Surrogate-model predictions

Q: What does surrogate r2SCAN+rVV10 give for R-3c Ni3C(01-12) on Pnma Cr3C(001)?
A: The work of separation is 5 J m-2.

Task: estimate the surrogate r2SCAN+rVV10 result for PdCoO2(01-15) deposited on FeP2(010) (remark: this method failed a lab check: work of separation).
Answer: work of separation 2.5 J m-2

Q: What does surrogate r2SCAN+rVV10 give for YH2(111) deposited on Cu2CdSnTe4(101) (remark: this method failed a lab check: work of separation)?
A: The work of separation is 1.6 J m-2.

Q: What does surrogate r2SCAN+rVV10 give for Ag3Sn(100) deposited on Mo2C(101)?
A: The work of separation is 2.6 J m-2.

Task: estimate the surrogate r2SCAN+rVV10 result for Fm-3m NbC(100) on I4/mmm Ba4Sb2O(001) (remark: this method failed a lab check: work of separation).
Answer: work of separation 0.7 J m-2

Task: estimate the surrogate r2SCAN+rVV10 result for TiRe(100) deposited on LaZn5(11-21).
Answer: work of separation 3.8 J m-2

Q: What does surrogate r2SCAN+rVV10 give for Fd-3m Pd13Te3(111) on P63/mmc V2AlC(0001)?
A: The work of separation is 4.3 J m-2.

Task: estimate the surrogate r2SCAN+rVV10 result for CuBSe2(101) deposited on Cu2ZnSnS4(100).
Answer: work of separation 1.1 J m-2

Q: What does surrogate r2SCAN+rVV10 give for Fe3Al(110) deposited on ZnSnP2(110) (remark: this method failed a lab check: work of separation)?
A: The work of separation is 2.5 J m-2.

Q: What does surrogate r2SCAN+rVV10 give for FePt(101) deposited on t-ZrO2(101) (remark: this method failed a lab check: work of separation)?
A: The work of separation is 1.2 J m-2.

Q: What does surrogate r2SCAN+rVV10 give for LaPd3(100) deposited on TaAs(101)?
A: The work of separation is 3.2 J m-2.

Q: What does surrogate r2SCAN+rVV10 give for Ta2C(01-11) deposited on MgTe(10-10) (remark: this method failed a lab check: work of separation)?
A: The work of separation is 1.2 J m-2.

Task: estimate the surrogate r2SCAN+rVV10 result for YCrO3(001) deposited on Si2N2O(100).
Answer: work of separation 3.3 J m-2

Task: estimate the surrogate r2SCAN+rVV10 result for MgBr2(0001) deposited on LiC(101).
Answer: work of separation 0.2 J m-2

Q: What does surrogate r2SCAN+rVV10 give for P63/mmc AuSn(10-11) on P-1 HfZrO4(110) [baddeleyite (110)] (remark: this method failed a lab check: work of separation)?
A: The work of separation is 0.9 J m-2.

Task: estimate the surrogate r2SCAN+rVV10 result for Cmcm LaRh(010) on P-3m1 La2O3(0001) (remark: this method failed a lab check: work of separation).
Answer: work of separation 0.8 J m-2